amorphous SiO2/GeO2-doped HfO2 (9 mol% SiO2 and 9 mol% GeO2) by ML-r²SCAN with HSE06's shift (remark: a learned potential made the glass; this method failed a lab check) → estimated band gap energy by the Tauc method 5.5 eV
H-terminated diamond(100) contacted by Hf by ML-r²SCAN → interfacial energy γ 2.2 J/m²